Predictions of a model fitted to DFT (not first-principles results).

With ML-r²SCAN, we obtain for Ga₄Pt₄Sr (I4/mmm) an interband ε2 (5 eV) of 6.0.